Estimated by a model fitted to DFT

PbFCl-type NdSF(001) on cubic ZrOS(100); estimated r2SCAN+rVV10; interface separation energy 1.49 J m-2
B2 ErMg(111) on monoclinic Nb₂Se(100); estimated r2SCAN+rVV10; interface separation energy 2.12 J m-2
cubic ScPt₃(111) on hexagonal Tb(0001); estimated r2SCAN+rVV10; interface separation energy 4.02 J m-2
hexagonal YCu₅(10-10) on rhombohedral LiPb(10-11); estimated r2SCAN+rVV10; interface separation energy 1.79 J m-2
P4/nmm BiOBr(001) on F-43m CdTe(110); estimated r2SCAN+rVV10; interface separation energy 0.17 J m-2
hexagonal LaZn₅(11-21) on tetragonal Zr₉S₂(001); estimated r2SCAN+rVV10; interface separation energy 2.8 J m-2
rhombohedral Ni₃C(10-14) on cubic YPt₃(110); estimated r2SCAN+rVV10; interface separation energy 4.05 J m-2
hexagonal YB₂(11-20) on orthorhombic Cr₃C₂(001); estimated r2SCAN+rVV10; interface separation energy 4.31 J m-2
tetragonal Sn(110) on cubic Laves phase YNi₂(110); estimated r2SCAN+rVV10; interface separation energy 2.85 J m-2
cubic MgAl₂O₄(110) on orthorhombic RbO(001); estimated r2SCAN+rVV10; interface separation energy 0.34 J m-2
P63/mmc Os(10-11) on C2/m Pt3Si(10-1); estimated r2SCAN+rVV10; interface separation energy 4.31 J m-2
Fm-3m YP(100) on Pm-3m TiIr3(110); estimated r2SCAN+rVV10; interface separation energy 3.26 J m-2
tetragonal Ba₃In₂O₆(001) on cubic PrN(100); estimated r2SCAN+rVV10; interface separation energy 0.72 J m-2
Fm-3m LaSe(100) on Pca21 PtGeSe(100); estimated r2SCAN+rVV10 (remark: this method failed a lab check: work of separation); interface separation energy 2.04 J m-2
Fm-3m Fe3Si(100) on Fm-3m Pb(100); estimated r2SCAN+rVV10; interface separation energy 1.92 J m-2
rhombohedral PtTe(0001) on cubic GaAs(111)B; estimated r2SCAN+rVV10 (remark: this method failed a lab check: work of separation); interface separation energy 0.54 J m-2
face-centered cubic Ni(111) on hexagonal AgCoO₂(10-10); estimated r2SCAN+rVV10 (remark: this method failed a lab check: work of separation); interface separation energy 2 J m-2
tetragonal CoPt(100) on rhombohedral KLuS₂(10-14); estimated r2SCAN+rVV10 (remark: this method failed a lab check: work of separation); interface separation energy 1.33 J m-2
I4/mmm NbGa3(101) on Im-3m Cr(110); estimated r2SCAN+rVV10; interface separation energy 3.56 J m-2
Im-3m Nb(110) on P21/c La2Si2O7(001); estimated r2SCAN+rVV10 (remark: this method failed a lab check: work of separation); interface separation energy 1.44 J m-2
hexagonal Ru(0001) on α-Mg₃Sb₂(10-11); estimated r2SCAN+rVV10 (remark: this method failed a lab check: work of separation); interface separation energy 2.17 J m-2
L12 ThRh₃(110) on cubic ZrRu(110); estimated r2SCAN+rVV10; interface separation energy 4.51 J m-2
δ-Ni₂Si(100) on tetragonal Co₂B(211); estimated r2SCAN+rVV10; interface separation energy 4.71 J m-2
L12 HfIr₃(100) on CsCl-type NdCd(111); estimated r2SCAN+rVV10; interface separation energy 4.18 J m-2